# Predictions of a model fitted to DFT (not calculations)

With ML-r2SCAN with hybrid band edges, we obtain for amorphous CaZrO3 on Ge (remark: a learned potential made the glass; this method failed a lab check) a CBO (insulator relative to the semiconductor) of 2.59 eV.

Calculations on the a-Sn0.6Ti0.4O2/4H-SiC interface with ML-r2SCAN with hybrid band edges (remark: a learned potential made the glass; this method failed a lab check) yield a CBO (insulator relative to the semiconductor) of -0.86 eV.

Calculations on the a-ScNbO4/GaN interface with ML-r2SCAN with hybrid band edges (remark: a learned potential made the glass; this method failed a lab check) yield a CBO (insulator relative to the semiconductor) of 1.12 eV.

Calculations on the a-Si0.9Al0.1O1.95/monolayer MoS2 interface with ML-r2SCAN with hybrid band edges (remark: a learned potential made the glass; this method failed a lab check) yield a CBO (insulator relative to the semiconductor) of 3.09 eV.